Estimates for ideal, clean interfaces

compound, method, remark, work of separation [J/m²]
BeS (110) with a CsBr (110) overlayer, estimated r2SCAN+rVV10, -, 0.26
Fd-3m Fe3O4(100) on P-3m1 TiS2(0001), estimated r2SCAN+rVV10, this method failed a lab check: work of separation, 1.13
TiAl3 (101) with a ZrTe3 (001) overlayer, estimated r2SCAN+rVV10, -, 1.31
InGaP2 (001) [zincblende (100)] with a TaP (101) overlayer, estimated r2SCAN+rVV10, this method failed a lab check: work of separation, 1.77
MgGeAs2 (001) with a BaMoO3 (100) overlayer, estimated r2SCAN+rVV10, this method failed a lab check: work of separation, 1.71
P-3m1 MgO2H2(0001) on Pnma GdAlO3(110), estimated r2SCAN+rVV10, -, 1.4
P6/mmm VB2(10-12) on P21/m HfS3(001), estimated r2SCAN+rVV10, this method failed a lab check: work of separation, 1.86
I4/mcm Ta2Ni(211) on R-3m KSmS2(10-14), estimated r2SCAN+rVV10, this method failed a lab check: work of separation, 1.78
P41212 SiO2(100) on Fm-3m KI(110), estimated r2SCAN+rVV10, -, 1.39
Ti3B4 (001) with a TmTl (110) overlayer, estimated r2SCAN+rVV10, -, 2.47
NiSi2 (110) with a ScPt (110) overlayer, estimated r2SCAN+rVV10, -, 2.55
BaMg2Bi2 (0001) with an AlSb (111)A overlayer, estimated r2SCAN+rVV10, -, 0.91
Bi2TeO6 (010) with a Ta3N5 (110) overlayer, estimated r2SCAN+rVV10, -, 1.72
KLaS2 (10-14) with a Ge (100) overlayer, estimated r2SCAN+rVV10, -, 0.65
P4/mbm Hf3Si2(110) on P63/mmc MnSb(10-10), estimated r2SCAN+rVV10, -, 2.86
BaAgSb (10-10) with a VH2 (110) overlayer, estimated r2SCAN+rVV10, this method failed a lab check: work of separation, 0.93